Estimated by a model fitted to DFT

We ran surrogate r2SCAN on Al_int^+3 in zinc-blende InP and found that its migration barrier is 1.42 eV.
When vanadium at an interstitial site paired with Si replacing Hf in baddeleyite-type HfO2 is calculated with ML-estimated HSE06, the binding energy (positive if they attract) (Si_Hf(0) + vanadium_i(0) → Si_Hf–vanadium_i(0)) is 1.4 eV.
When B in place of one Si atom next to Ta in place of one Si atom in Si2N2O (space group Cmc21) is calculated with ML-estimated HSE06, the binding energy at E_F = the valence band's top is 0.23 eV.
When the Hf_Zn substitutional defect adjacent to P on the Zn sublattice in wurtzite ZnO is calculated with ML-estimated HSE06 (remark: shallow levels aren't counted), the ε(+5/+3) referenced to the valence band edge is 1.03 eV.
When Re on Si's site next to Sc on Si's site in alpha-quartz SiO2 (space group P3221) is calculated with ML-HSE06, the complex binding energy for total charge -2 is -0.42 eV.
When one Fe atom in place of a host Ga atom as a nearest neighbour of Y occupying one Ga site in wurtzite GaN is calculated with ML-estimated HSE06 (remark: shallow levels aren't counted), the transition level below conduction band (0/-1) is 0.5 eV.
We ran ML-predicted HSE06 on a nearest-neighbor pair of Li on the Ga site and C substituting for Ga in monoclinic Ga2O3 (remark: shallow levels aren't counted) and found that its ε(+1/0) measured down from the conduction band edge is 2.95 eV.
When Ge on Sc's site next to interstitial vanadium (V, which isn't a vacancy) in cubic Sc2O3 (space group Ia-3) is calculated with ML-predicted HSE06, the binding energy E$_b$ (> 0 is attractive) for Fermi energy at mid-gap is -0.02 eV.
We ran ML-r2SCAN on mobile interstitial Br [-1] in GaP (zinc-blende) and found that its kinetic barrier to long-range diffusion is 0.92 eV.
When a nearest-neighbor pair of a Ni atom at an interstitial site and an extra, interstitial Ni atom in θ-Al2O3 (space group C2/m) is calculated with ML-predicted HSE06 (remark: shallow levels aren't counted), the thermodynamic +3/+2 level above the valence band is 1.4 eV.
When S on the O sublattice and a single S atom replacing O side by side in bixbyite In2O3 (space group Ia-3) is calculated with surrogate HSE06 (remark: shallow levels aren't counted), the location of ε(+2/0) above the valence band edge is 1.95 eV.
When the +1 state of Mn_Cd bound to a nearest-neighbour Cd vacancy in CdTe (zinc-blende) is calculated with ML-r2SCAN, the migration barrier is 1.66 eV.
When a nearest-neighbor pair of a nickel interstitial and copper replacing a tungsten atom in tungstenite (WS2) (space group P63/mmc) is calculated with ML-estimated HSE06 (remark: shallow levels aren't counted), the energy of the -1/-2 transition above the valence band top is 0.89 eV.
When C interstitial carrying total charge 0 in litharge-type SnO is calculated with estimated HSE06, the diffusion barrier is 1.47 eV.
We ran ML-HSE06 on interstitial C next to interstitial O in monoclinic ZrO2 (space group P21/c) (remark: shallow levels aren't counted) and found that its thermodynamic -2/-4 level above the valence band is 4.04 eV.
We ran ML-estimated HSE06 on Si at a site normally held by La as a nearest neighbour of the Te-on-O substitution in hexagonal La2O3 (space group P-3m1) (remark: shallow levels aren't counted) and found that its E(+5/+3) − E_VBM is 1.21 eV.
We ran surrogate HSE06 on O on S's site next to Se on S's site in bulk 2H-MoS2 and found that its binding energy at E_F = the conduction band's bottom is 0.01 eV.
When the -1 state of Mn_Ti with a neighbouring V_Ti in anatase TiO2 is calculated with estimated HSE06, the rate-limiting migration barrier is 2.44 eV.
When the S_O-Co_i pair in rhombohedral LaAlO3 (space group R-3c) is calculated with ML-HSE06, the association energy for S_O(0) + Co_i(0) → S_O–Co_i(0) is 0.36 eV.
When C at an O site beside Be at a Ge site in rutile GeO2 (space group P42/mnm) is calculated with surrogate HSE06, the binding energy evaluated at mid-gap is 3.71 eV.
We ran surrogate HSE06 on migration of interstitial zirconium in Cu2O (space group Pn-3m) (cuprite, charge +1) and found that its diffusion barrier is 0.94 eV.
When interstitial Li beside substitutional Ti on the Ce sublattice in fluorite CeO2 is calculated with surrogate HSE06 (remark: shallow levels aren't counted), the transition level below conduction band (+2/+1) is 2.87 eV.
When the Mg_Si substitutional defect with a single S atom replacing N as its nearest neighbour in β-Si3N4 is calculated with surrogate HSE06, the charge-conserving binding energy for Mg_Si(-2) + S_N(+1) → Mg_Si–S_N(-1) is 1.84 eV.
When interstitial vanadium neighboring a lithium atom occupying a magnesium lattice site in magnesium oxide (MgO) is calculated with ML-predicted HSE06, the pairing energy (> 0 is attractive) for Li_Mg′ + vanadium_i^{×} ⇌ (Li_Mg-vanadium_i)′ is 0.36 eV.